crystal	symmetry	system	method	remark	ionization potential [eV]
orthorhombic Ho2PoS2	#71	(001) facet, from the bulk band edges	ML-r2SCAN	4f levels left out	6.13
Bi2O5	P21	(102) surface, from the bulk band edges	ML-r2SCAN	-	7.38
monoclinic Hg4As6O11	#15	(10-1) facet, from the bulk band edges	ML-HSE06	-	6.25
Ba3Sc2O5Te	P4/mmm	(102) surface, from the bulk band edges	ML-HSE06	-	3.40
monoclinic Na2Sn(OH)6	#14	(100) facet, from the bulk band edges	ML-HSE06	-	6.69
Si3CrN6	Cmc21	(110) surface, from the bulk band edges	ML-HSE06	-	6.77
trigonal NaLiCaMgP2	#156	(0001) facet, from the bulk band edges	ML-HSE06	-	2.68
orthorhombic AsNF2	#36	(110) facet, from the bulk band edges	ML-r2SCAN+rVV10	-	8.12
cubic KCaSb	#216	(211) facet, from the bulk band edges	ML-HSE06	-	3.85
orthorhombic TiO2	#61	(010) facet, from the bulk band edges	ML-r2SCAN	-	8.01
orthorhombic BaSrAl8O14	#46	(233) facet, from the bulk band edges	ML-r2SCAN	-	7.06
AgScO2	P63/mmc	(10-10) surface, from the bulk band edges	ML-HSE06	-	6.36
orthorhombic KH2PO2	#62	(210) facet, from the bulk band edges	ML-r2SCAN	-	6.63
tetragonal Ca4Sb2Se	#139	(301) facet, from the bulk band edges	ML-HSE06	-	3.21
orthorhombic Bi2OS2	#36	(150) facet, from the bulk band edges	ML-HSE06	-	5.33
monoclinic BaNbF7	#11	(10-1) facet, from the bulk band edges	ML-HSE06	-	10.83
trigonal Sr3P6O6N8	#147	(11-21) facet, from the bulk band edges	ML-HSE06	-	6.91
rhombohedral Ho2TaSb3O11	#166	(01-15) facet, from the bulk band edges	ML-r2SCAN	4f levels left out	6.00
tetragonal AgZn2AlSe4	#121	(101) facet, from the bulk band edges	ML-HSE06	-	6.25
orthorhombic CoI2	#21	(001) facet, from the bulk band edges	ML-HSE06	-	6.77
orthorhombic SnO	#62	(011) facet, from the bulk band edges	ML-HSE06	-	5.15
Na4Ti5O12	P-3	(0001) surface, from the bulk band edges	ML-HSE06	-	6.01
Ba4Ca2ScRe2Ir3O18	P-1	(11-1) surface, from the bulk band edges	ML-r2SCAN	-	3.40
orthorhombic FeMnVO4	#63	(041) facet, from the bulk band edges	ML-HSE06	-	5.62
monoclinic Si3O5	#12	(20-1) facet, from the bulk band edges	ML-r2SCAN+U	-	7.25
orthorhombic ZnSn7P4N12	#35	(110) facet, from the bulk band edges	ML-r2SCAN	-	4.83
rhombohedral GeAs2Te4	#166	(10-110) facet, from the bulk band edges	ML-HSE06	-	4.67
monoclinic MnGa2Zr2S6	#12	(001) facet, from the bulk band edges	ML-HSE06	-	4.92
hexagonal NaSc2Al7C7	#187	(10-15) facet, from the bulk band edges	ML-HSE06	-	3.94
monoclinic Ca2TaWO6	#11	(100) facet, from the bulk band edges	ML-r2SCAN+U	-	2.90
trigonal Sr2PN3O12	#143	(0001) facet, from the bulk band edges	ML-HSE06	-	8.65
tetragonal Rb3MgH5	#140	(110) facet, from the bulk band edges	ML-r2SCAN	-	3.82